Learned estimates of DFT results

We ran ML-r²SCAN+rVV10 on melt-quenched amorphous As0.57Ga0.25Ge0.18 (remark: a learned potential made the glass) and found that its mean coordination number ⟨r⟩ is 4.
When melt-quenched amorphous Te0.45Se0.42As0.13 is calculated with ML-r²SCAN+rVV10 (remark: a learned potential made the glass), the mean coordination number ⟨r⟩ is 2.
When melt-quenched amorphous As0.69Sb0.31 is calculated with ML-r²SCAN+rVV10 (remark: a learned potential made the glass), the mean coordination number ⟨r⟩ is 3.
When amorphous Ni68Ta30P2 is calculated with ML-r2SCAN (remark: a learned potential made the glass), the mean coordination number ⟨r⟩ is 12.
When a-Co0.69Al0.19Zr0.12 is calculated with ML-r2SCAN (remark: a learned potential made the glass), the mean coordination number ⟨r⟩ is 12.
When melt-quenched amorphous Ge0.51S0.22B0.15Te0.12 is calculated with ML-r²SCAN+rVV10 (remark: a learned potential made the glass), the mean coordination number ⟨r⟩ is 4.
We ran ML-r2SCAN on a-Co0.38Fe0.26Nb0.2Ni0.16 (remark: a learned potential made the glass) and found that its mean coordination number ⟨r⟩ is 13.
We ran ML-r2SCAN on a-Ta0.54La0.36Zr0.1 (remark: a learned potential made the glass) and found that its mean coordination number ⟨r⟩ is 12.
We ran ML-r²SCAN+rVV10 on melt-quenched amorphous Se0.52Sb0.42Si0.06 (remark: a learned potential made the glass) and found that its mean coordination number ⟨r⟩ is 3.
We ran ML-r²SCAN+rVV10 on melt-quenched amorphous chromium-hydrogen (90 at.% Cr and 10 at.% H, density 3.156 g/cm³) (remark: a learned potential made the glass; the potential biases the coordination) and found that its mean coordination number ⟨r⟩ is 7.
When a-Mo0.76Cu0.16Hf0.08 is calculated with ML-r2SCAN (remark: a learned potential made the glass), the mean coordination number ⟨r⟩ is 13.
We ran ML-r²SCAN+rVV10 on melt-quenched amorphous Se0.62Ge0.21Sn0.17 (remark: a learned potential made the glass) and found that its mean coordination number ⟨r⟩ is 3.
When melt-quenched amorphous Te0.66Se0.3Ge0.04 is calculated with ML-r²SCAN+rVV10 (remark: a learned potential made the glass), the mean coordination number ⟨r⟩ is 2.
We ran ML-r2SCAN on a-Zr0.68Ti0.23Cu0.09 (remark: a learned potential made the glass) and found that its mean coordination number ⟨r⟩ is 12.
When amorphous Fe41Co35B18Zr6 is calculated with ML-r2SCAN (remark: a learned potential made the glass), the mean coordination number ⟨r⟩ is 12.
We ran ML-r2SCAN on a-W0.76Hf0.15Cu0.09 (remark: a learned potential made the glass) and found that its mean coordination number ⟨r⟩ is 13.
We ran ML-r²SCAN+rVV10 on amorphous Ge22As7Te48Sn23 (remark: a learned potential made the glass) and found that its mean coordination number ⟨r⟩ is 3.
When amorphous Hf8Te64Se28 is calculated with ML-r²SCAN+rVV10 (remark: a learned potential made the glass), the mean coordination number ⟨r⟩ is 3.
We ran ML-r²SCAN+rVV10 on amorphous Sb17Y11S72 (remark: a learned potential made the glass) and found that its mean coordination number ⟨r⟩ is 3.
We ran ML-r2SCAN on amorphous Al66B14Zr15Mo5 (remark: a learned potential made the glass) and found that its mean coordination number ⟨r⟩ is 11.
When a-Co0.31Y0.28B0.27Fe0.14 is calculated with ML-r2SCAN (remark: a learned potential made the glass), the mean coordination number ⟨r⟩ is 11.
When melt-quenched amorphous Ta0.78B0.18N0.04 (density 2.812 g/cm³) is calculated with ML-r²SCAN+rVV10 (remark: a learned potential made the glass; the potential biases the coordination), the mean coordination number ⟨r⟩ is 8.
We ran ML-r²SCAN+rVV10 on melt-quenched amorphous Se0.63In0.27Al0.1 (remark: a learned potential made the glass) and found that its mean coordination number ⟨r⟩ is 4.
We ran ML-r²SCAN+rVV10 on amorphous Si0.5C0.5:H (18 at.% H, density 2.204 g/cm³) (remark: a learned potential made the glass; the potential biases the coordination) and found that its mean coordination number ⟨r⟩ is 4.
When amorphous Si55N36C9 at 2.894 g/cm³ is calculated with ML-r²SCAN+rVV10 (remark: a learned potential made the glass; the potential biases the coordination), the mean coordination number ⟨r⟩ is 4.
When melt-quenched amorphous Si0.53Se0.39Ge0.08 is calculated with ML-r²SCAN+rVV10 (remark: a learned potential made the glass), the mean coordination number ⟨r⟩ is 3.
When melt-quenched amorphous Se0.48S0.29In0.19Ti0.04 is calculated with ML-r²SCAN+rVV10 (remark: a learned potential made the glass), the mean coordination number ⟨r⟩ is 3.
We ran ML-r²SCAN+rVV10 on melt-quenched amorphous S0.87Se0.13 (remark: a learned potential made the glass) and found that its mean coordination number ⟨r⟩ is 2.
We ran ML-r²SCAN+rVV10 on melt-quenched amorphous Te0.44Sb0.41Si0.15 (remark: a learned potential made the glass) and found that its mean coordination number ⟨r⟩ is 3.
We ran ML-r²SCAN+rVV10 on melt-quenched amorphous Sb0.28Se0.28S0.23Ge0.21 (remark: a learned potential made the glass) and found that its mean coordination number ⟨r⟩ is 3.
When melt-quenched amorphous Te0.6Ge0.14As0.13Se0.13 is calculated with ML-r²SCAN+rVV10 (remark: a learned potential made the glass), the mean coordination number ⟨r⟩ is 2.
We ran ML-r2SCAN on a-W0.55Y0.45 (remark: a learned potential made the glass) and found that its mean coordination number ⟨r⟩ is 12.